# ML estimates (not calculations)

With ML-r2SCAN+rVV10, we obtain for MgInAg9Sb3As (space group Imm2) a plasma frequency ω_p of 3.3 eV.

With ML-r2SCAN, we obtain for the Ru host with S solute at T = 450 K a ΔG_seg (bulk → GB) of -1.7 eV.

With ML-r2SCAN, we obtain for a (010) slab of Pt3P4 (space group Pca2_1) a surface energy γ of 1.5 J/m².

Calculations on amorphous Co49Mn31As9W11 with ML-r2SCAN (remark: a learned potential made the glass; the modulus is about 15% above a fully relaxed glass's) yield an E-modulus of 145 GPa.